# Machine-learning estimates for possibly hypothetical materials

According to ML-DFT-PBEsol, the LaAgAl4(011) surface (C2/m, no. 12) has a γ_surf of 1.1 J/m².